Si0.875Ge0.125/InAs0.5P0.5 on Si(001) / ML-HSE06+SOC (remark: this method failed a lab check) / electron barrier from the first layer into the second layer -0.1 eV
3C-SiC (110)–VPd2 interface / ML-r2SCAN with HSE06 band edges (remark: this method failed a lab check) / Schottky barrier to the conduction band 0.6 eV
non-crystalline titanium phosphorus barium oxide (P/(Ti+P+Ba) = 0.27, Ba/(Ti+P+Ba) = 0.14) / ML-r2SCAN+rVV10 (remark: a learned potential made the glass) / ΔE_f -3.1 eV/atom
YCuMg14O16 (#123) / ML-HSE06 hybrid DFT / high-frequency dielectric constant 3.2
Tl2BrS (#14) / ML-r2SCAN meta-GGA / rigidity modulus 6 GPa
tungsten disulphide (#160), S hopping between interstitial positions, path: the easiest / ML-HSE06 on a learned potential's paths / migration energy barrier 0.1 eV
P63/mmc CaIn2P2(0001) on P-3m1 Ho2O2Se(0001) / ML-r2SCAN+rVV10 (remark: this method failed a lab check) / work per unit area to separate the interface into two free surfaces 0.8 J m⁻²
LiCa(CO3)F (#188) / ML-r2SCAN+U / m_e* 0.8 mₑ
Ta2O5 (100)/InGa3N4 (010) [wurtzite (11-20)] heterojunction / ML-r2SCAN+rVV10 with HSE06 band edges / hole barrier from the film into the substrate -1.5 eV
Cu3NbO4 (P1) / ML-HSE06 hybrid DFT / high-frequency dielectric constant 5.5
single-layer Sb2Te3 on a HfTe2 electrode / ML-r2SCAN+rVV10 / unrelaxed separation energy per unit area 0.2 J m⁻²
bismuth-II, dilute Sn impurity / ML-r2SCAN+rVV10 / enthalpy of dissolution of the solute from its elemental form 0.2 eV
β-Al0.5In0.25Ga1.25O3/β-Al0.75In0.25GaO3 on β-AlGaO3(010) / an ML model of a dielectric-dependent hybrid+SOC (remark: this method failed a lab check) / electron barrier from the first layer into the second layer 0.3 eV
CoSiGeSbSe8 (P-1) / ML-r2SCAN meta-GGA / ion-clamped dielectric constant (r²SCAN) 9
BaHgTe2 (Amm2) / ML-r2SCAN+rVV10 / estimated bandgap energy 0.5 eV
Pb7Ti4Sn3O21 (R3) / ML-r2SCAN meta-GGA / estimated bandgap energy 2.8 eV